This document contains no calculations or measurements, only machine-learned estimates of what each named method would give. Some random noise has been added.

For a film of Sn(100) on LiF(001) with 5.6e14 atoms/cm² of H at the interface (remark: not checked against measurements), ML-estimated r2SCAN gives the relaxed adhesion energy (work per area to split the interface, minimized over which surface keeps the impurity) as 0.12 J m-2.
For a system consisting of LaAlO3(10-14) covered first with 0.83 ML of H and then with W(110) (remark: this method failed a lab check: a work of adhesion's change between two substrates), the ML-estimated r2SCAN+rVV10 work of separation (relaxed separated slabs minus the joined interface, per unit area, with the impurity on its preferred side) is 0.87 J m-2.
The ML-estimated r2SCAN result for the relaxed separation work (lower of the values for leaving the impurity on the film or on the substrate) of an overlayer of Os(0001) on B-terminated NbB2(0001) with B at 1/4 monolayer coverage at the buried interface (remark: not checked against measurements) is 3.0 J m-2.
Within ML-estimated r2SCAN, the relaxed work of separation (cost per unit area of detaching the film, with the impurity on the more favourable face) for the Sn(100)/VN(001) interface after the addition of 1.2e15 atoms/cm² of S (remark: not checked against measurements) comes to 0.6 J m-2.
Note on the RuAl(110)/B-terminated ZrB2(0001) interface with 1.2e15 atoms/cm² of S (remark: not checked against measurements): work of separation after relaxation with ML-estimated r2SCAN is 0.46 J m-2.
The ML-estimated r2SCAN relaxed interfacial work of separation for Ta(110)/baddeleyite-structured HfO2(001) with S at an areal density of 5.1 nm^-2 between film and substrate (remark: not checked against measurements) is about 0.8 J m-2.
In this work, the work of separation after relaxation for OsO2(110) coated with Ir(111), with B at a dose of 5.0e14 cm^-2 at the boundary (remark: this method has passed no lab check, and failed one on pairs that react) at the ML-estimated r2SCAN+rVV10 level is 3.21 J m-2.
For the Cu(111)/N-terminated tungsten carbide-structured TaN(0001) junction incorporating 1.2e15 N atoms per square centimetre (remark: this method has passed no lab check, and failed one on pairs that react), the relaxed work of separation (impurity left on the energetically preferred surface) at the ML-estimated r2SCAN+rVV10 level of theory is 0.3 J m-2.
For the Ni(111)/AlF3(11-20) junction incorporating 2.9 atoms/nm² of N (remark: this method failed a lab check: a work of adhesion's change between two substrates), the ML-estimated r2SCAN+rVV10 relaxed adhesion energy (work per area to split the interface, minimized over which surface keeps the impurity) is about 0.4 J m-2.
